At the ML-r2SCAN meta-GGA level, hexagonal ErNiIn in P-62m shows an E_form of -0.6 eV atom⁻¹.